an ML model of a dielectric-dependent hybrid + spin-orbit coupling predicts that the β-Al1.5In0.25Ga0.25O3/β-Ga1.25Al0.75O3 heterojunction grown on β-Al0.25Ga1.75O3(−201) (remark: this method failed a lab check) has a valence-band edge of the first layer above that of the second layer of -0.04 eV. ML-r2SCAN+rVV10 with HSE06 band edges predicts that the BaMg2P2(10-11) (P-3m1)/Bi2OS2(001) (P4/nmm) interface has a valence-band edge of the film above that of the substrate of 0.67 eV. ML-r2SCAN predicts that a neutral O-site vacancy (V_{O}) in Li2HfWO6 [Pc] (O-rich chemical potentials) has a defect formation energy of 5.66 eV. ML-r2SCAN gives AuSn on AlGaSb2(110) an interfacial energy γ of 0.44 J/m2.